Machine-learning estimates, not calculations

- wurtzite GaN, Ag on Ga's site next to Hf on Ga's site: ML-predicted HSE06 (remark: shallow levels aren't counted) (0/-1) level measured from the valence band maximum 1.18 eV